Machine-learning estimates, not calculations

Formula	Theory	Interface separation energy [J/m²]
C2/m Ni3Sn4(100) on Fm-3m Co2MnGa(100)	estimated r2SCAN+rVV10	3.55
D03 LaMg$_{3}$(111) deposited on C11b TaNi$_{2}$(001)	estimated r2SCAN+rVV10	3.29